Estimates for ideal, clean interfaces

Pm-3m TmAu(110) on Fd-3m YIr2(110); estimated r2SCAN+rVV10; work of separation W_sep: 3.41 J/m^2
RuAl2(111) deposited on KErTe2(10-14); estimated r2SCAN+rVV10; work of separation W_sep: 0.94 J/m^2
PbSe(100) deposited on RbHoSe2(0001); estimated r2SCAN+rVV10; work of separation W_sep: 0.23 J/m^2
monoclinic MoO2(010) deposited on Sr3SiO5(110); estimated r2SCAN+rVV10 (remark: this method failed a lab check: work of separation); work of separation W_sep: 1.53 J/m^2
VN(100) deposited on Mg3Sb2(10-11); estimated r2SCAN+rVV10 (remark: this method failed a lab check: work of separation); work of separation W_sep: 0.78 J/m^2
MoSi2(110) deposited on BaTe2(101); estimated r2SCAN+rVV10 (remark: this method failed a lab check: work of separation); work of separation W_sep: 1.29 J/m^2
Ce(111)/MoC(10−10) interface; estimated r2SCAN+rVV10 (remark: this method has passed no lab check, and failed one on pairs that react); work of separation W_sep: 4.36 J/m^2
Ba(110)/WC-ended W2C(110) interface; estimated r2SCAN+rVV10 (remark: this method has passed no lab check, and failed one on pairs that react); work of separation W_sep: 2.2 J/m^2